Output of a DFT surrogate for materials that may not exist

Task: estimate the ML-r²SCAN result for a (100)-oriented HgAg₂SiSe₃S surface (space group P1).
Answer: γ_surf 0.21 J m⁻²

Q: What does ML-r²SCAN+D4 give for BiSbSe₂S (space group R3m)?
A: The incompressibility is 31.3 GPa.

Task: estimate the ML-r²SCAN result for Ti₂AlN/ZnSe(110).
Answer: interface energy E_int -0.79 J m⁻²

Task: estimate the ML-r²SCAN+rVV10 result for ordered LaAgTe₁.₅Se₀.₅ (space group Pc).
Answer: valence-band hole effective mass 0.52 m0